Estimates, from a fitted model

For each compound: ML-estimated energy gap [electron-volts]; ML-estimated shear modulus [gigapascals]; ML-estimated thermal conductivity k [W m⁻¹ K⁻¹]; ML-estimated hardness [GPa]
KSbP$_{2}$O$_{6}$ = 4.2 16.9 2.12 4.01
La$_{2}$SnS$_{5}$ = 1.5 34.6 1.34 3.15
Rb2Ga2S5 = 3.0 12.0 1.27 1.49
Cs$_{2}$AgBiBr$_{5.42}$I$_{0.58}$ = 2.2 8.7 0.308 0.73
Cs$_{2}$AgBiF$_{6}$ = 3.6 15.3 0.57 1.71
Lu$_{2}$MgO$_{4}$ = 5.7 74 4.52 9.6
Rb$_{4}$MoC$_{3}$O$_{11}$ = 3.6 12.0 1.19 1.86
Rb$_{3}$CeP$_{2}$S$_{8}$ = 2.6 10.8 0.84 1.59
Ba0.86Ti0.95Cu0.14O3 = 2.7 62 2.01 7.2
YbHO$_{2}$ = 4.6 55 4.35 7.0
Cs2AgBi0.2Sb0.8Br6 = 2.1 8.9 0.358 0.77
Bi7.2In1.8S6O7.5 = 1.3 32.5 1.12 1.94
TlCdAsS3 = 2.2 12.4 0.58 0.66
MgGeAs$_{2}$ = 1.5 27.4 8.4 5.5
K$_{2}$HfTe$_{3}$Se$_{3}$ = 1.4 14.0 0.93 1.38
Co$_{0.6}$Zn$_{2.4}$O$_{4}$ (Fd-3m) = 1.8 56 3.15 8.7
BaS$_{0.2}$O$_{0.8}$ = 3.5 29.5 1.76 2.81
RbAlSe$_{2}$ = 3.5 8.7 1.19 0.97
Sr0.04Ca0.96O (P3221) = 6.9 74 10.9 5.6
Hf0.77Ti1.23O4 (Pbcn) = 3.5 89 3.43 9.7
Bi$_{0.85}$Sc$_{0.15}$Cl$_{3}$ = 3.3 8.5 0.490 0.73
ErScO$_{3}$ = 5.9 91 2.78 9.2
Cs$_{9}$Al$_{3}$Ag$_{6}$Sb$_{8}$ = 1.2 9.2 0.66 1.62
Sc$_{2}$Si$_{3}$S$_{5}$ = 1.4 31.7 4.53 3.30
Bi$_{2}$S$_{2.47}$O$_{0.53}$ = 0.8 25.1 0.96 1.30
Ge3Sb3.2V0.8O12 = 2.8 31.1 1.97 4.56
MnCu2P2O7 = 3.2 27.9 1.59 4.57
Y2La6Mo2Cl6O15 = 3.3 39.7 1.86 4.11
C$_{9}$SeF$_{5}$ = 3.1 4.96 2.47 2.19
AgDyMo2S8 = 1.5 20.7 1.78 2.41
Rb0.05Cu1.95O = 2.3 9.9 3.97 1.97
Sm$_{3}$H$_{6}$N$_{5}$Br (P-1) = 3.2 27.1 2.59 3.11